* AlB2-type YSi<sub>2</sub>(10-10) on top of LaCuOSe(100): ML-r2SCAN+rVV10 (remark: this method failed a lab check) work of separation (WoS) 0.97 J/m2
* Mg<sub>3</sub>BAs<sub>3</sub> (No. 194), (10-13) surface plane, from the bulk band edges: ML-DFT-HSE06 ionisation energy 4.83 eV
* crystalline Ti<sub>3</sub>HfC<sub>4</sub> gate electrode on Al<sub>2</sub>O<sub>3</sub>, interfacial oxygen 4.5 nm⁻²: ML-DFT-r2SCAN (remark: a learned potential made the glass) rigid work of separation 2.92 J/m2
* W (Pm-3n), dilute Pt solute: ML-DFT-r2SCAN solution energy relative to the elemental solute -0.06 eV
* PdCoO<sub>2</sub>(0001) on top of NbRh<sub>3</sub>(100): ML-r2SCAN+rVV10 (remark: this method failed a lab check) work of separation (WoS) 5.60 J/m2
* ZnScTi<sub>6</sub> (No. 38): ML-DFT-r2SCAN bare plasma frequency ω<sub>pl</sub> 1.80 eV
* ScAg<sub>3</sub>Y<sub>2</sub>S<sub>6</sub> (No. 12): ML-r2SCAN and r2SCAN+rVV10 static dielectric constant 17.9
* Pd(111)/1L-GaTe: ML-r2SCAN+rVV10 with HSE06 band edges (remark: this method failed a lab check) n-type Schottky barrier height 0.97 eV